Estimated by a model fitted to DFT

compound  theory  remark  ideal work of separation [J/m^2]
Ti2O(01-11) with an Ir3Si(001) overlayer  surrogate r²SCAN+rVV10  -  5.46
tetragonal BaTiO3(100) with a ThNiSn(100) overlayer  surrogate r²SCAN+rVV10  -  1.78
P63/mmc TiSe(10-10) on P213 RhSi(100)  surrogate r²SCAN+rVV10  -  1.53
Sr2Ta2O7(010) with an In(110) overlayer  surrogate r²SCAN+rVV10  this method failed a lab check: work of separation  0.44
ZrPtGe(001) with a HfTe5(010) overlayer  surrogate r²SCAN+rVV10  -  1.03
Im-3m Nb(110) on I-42m Cu2ZnGeS4(110)  surrogate r²SCAN+rVV10  this method failed a lab check: work of separation  2.03
Au(001) on PbWO4(001)  surrogate r²SCAN+rVV10  this method failed a lab check: a work of adhesion's change between two substrates  0.59
Fm-3m AcH2(111) on P6/mmm TiB2(10-12)  surrogate r²SCAN+rVV10  -  1.89
ScTe(10-10) with a CrB(111) overlayer  surrogate r²SCAN+rVV10  -  1.33
BaNb4O6(001) with a Ta2B(211) overlayer  surrogate r²SCAN+rVV10  -  2.22
Zr(0001) on Mo5Si3(101)  surrogate r²SCAN+rVV10  this method has passed no lab check, and failed one on pairs that react  4.38
Ti(0001) on Ti-terminated Ti5Si3(0001)  surrogate r²SCAN+rVV10  this method has passed no lab check, and failed one on pairs that react  3.98
BaAgP(10-12) with a ZnTe(110) overlayer  surrogate r²SCAN+rVV10  -  0.97
P63/mmc WB2(0001) on I4/m Nb4N5(100)  surrogate r²SCAN+rVV10  -  3.6
Im-3m K(110) on I-42d CuBS2(101)  surrogate r²SCAN+rVV10  this method failed a lab check: work of separation  0.93
I4/mcm Ni2B(110) on I4/m Ti5Te4(100)  surrogate r²SCAN+rVV10  -  1.64
Ti3AlC2(0001) with a Be(10-11) overlayer  surrogate r²SCAN+rVV10  -  4.24
Mo(110) on LaGaO3(010)  surrogate r²SCAN+rVV10  this method failed a lab check: a work of adhesion's change between two substrates  2.88
BiPO4(10-10) with a TiSe(10-10) overlayer  surrogate r²SCAN+rVV10  this method failed a lab check: work of separation  1.28
WB(001) with a Mo3Si(100) overlayer  surrogate r²SCAN+rVV10  -  4.52
Fm-3m Pt(100) on Fm-3m LaS(100)  surrogate r²SCAN+rVV10  -  3.27
P6/mmm HfB2(0001) on Pnma TiSi(001)  surrogate r²SCAN+rVV10  -  3.86
AlSb(111)B with a GeSe(100) overlayer  surrogate r²SCAN+rVV10  -  0.65
ScN(100) with a Ba2OTe(001) overlayer  surrogate r²SCAN+rVV10  -  0.4